Machine-learning estimates, not calculations

bct In(001)/tetragonal CoPt(101) interface by ML-estimated r2SCAN+rVV10 -> work of separation per unit area 2.41 J/m^2
tetragonal NbRu(101)/rhombohedral CsICl2(10-11) interface by ML-estimated r2SCAN+rVV10 (remark: this method failed a lab check: work of separation) -> work of separation per unit area 2.32 J/m^2
body-centered cubic Mo(110)/tetragonal ScVO4(100) interface by ML-estimated r2SCAN+rVV10 (remark: this method failed a lab check: work of separation) -> work of separation per unit area 1.57 J/m^2
P-6m2 WC(10-10) on Pm-3m MgAg(100) by ML-estimated r2SCAN+rVV10 -> work of separation per unit area 2.92 J/m^2
Pnma ZrGe(001) on Pbam Y4C5(100) by ML-estimated r2SCAN+rVV10 -> work of separation per unit area 1.48 J/m^2
cubic YIr2(111)/cubic HfW2(111) interface by ML-estimated r2SCAN+rVV10 -> work of separation per unit area 6.45 J/m^2
monoclinic HfSe3(101)/tetragonal Sr2ZnN2(001) interface by ML-estimated r2SCAN+rVV10 -> work of separation per unit area 0.79 J/m^2
P21/m Bi2In4S9(001) on R3m BaTiO3(11-20) by ML-estimated r2SCAN+rVV10 -> work of separation per unit area 1.11 J/m^2
P42/mnm RuO2(100) on P21/c NdSe2(100) by ML-estimated r2SCAN+rVV10 (remark: this method failed a lab check: work of separation) -> work of separation per unit area 1.11 J/m^2
hexagonal YGa2(11-20)/CsCl-type HoRh(111) interface by ML-estimated r2SCAN+rVV10 -> work of separation per unit area 3 J/m^2
rhombohedral Ti5Al2C3(0001)/SiC(111)B [F-43m] interface by ML-estimated r2SCAN+rVV10 (remark: this method failed a lab check: work of separation) -> work of separation per unit area 6.2 J/m^2
B2 NdZn(111)/fluorite-type RaF2(111) interface by ML-estimated r2SCAN+rVV10 (remark: this method failed a lab check: work of separation) -> work of separation per unit area 0.87 J/m^2
cubic HfW2(111)/trigonal TiSe2(0001) interface by ML-estimated r2SCAN+rVV10 -> work of separation per unit area 2.6 J/m^2
Ti(0001) bonded to ReB2(10−10) by ML-estimated r2SCAN+rVV10 (remark: this method has passed no lab check, and failed one on pairs that react) -> interface separation energy 5.96 J/m^2
orthorhombic FeP2(101)/cubic Ge(100) interface by ML-estimated r2SCAN+rVV10 -> work of separation per unit area 2.1 J/m^2
D03 Fe3Si(111)/tetragonal BiOI(001) interface by ML-estimated r2SCAN+rVV10 (remark: this method failed a lab check: work of separation) -> work of separation per unit area 0.63 J/m^2
cubic LaNi2(110)/A15 W(110) interface by ML-estimated r2SCAN+rVV10 -> work of separation per unit area 4.23 J/m^2
P6422 TaSi2(0001) on Cmce KO(111) by ML-estimated r2SCAN+rVV10 (remark: this method failed a lab check: work of separation) -> work of separation per unit area 2.27 J/m^2
tetragonal Mo5Si3(110)/tetragonal TiAl(101) interface by ML-estimated r2SCAN+rVV10 -> work of separation per unit area 3.88 J/m^2
cubic Cu3VS4(110)/rhombohedral SrCN2(01-12) interface by ML-estimated r2SCAN+rVV10 -> work of separation per unit area 0.81 J/m^2
hexagonal Be(10-10)/cubic BaTe(100) interface by ML-estimated r2SCAN+rVV10 (remark: this method failed a lab check: work of separation) -> work of separation per unit area 0.81 J/m^2
B2 ThTe(110)/monoclinic Y2Si2O7(110) interface by ML-estimated r2SCAN+rVV10 (remark: this method failed a lab check: work of separation) -> work of separation per unit area 1.08 J/m^2
orthorhombic RuB2(100)/emplectite BiCuS2(001) interface by ML-estimated r2SCAN+rVV10 (remark: this method failed a lab check: work of separation) -> work of separation per unit area 1.63 J/m^2
P63/mcm Hf5Ge3(0001) on Fm-3m Cu(100) by ML-estimated r2SCAN+rVV10 -> work of separation per unit area 3.48 J/m^2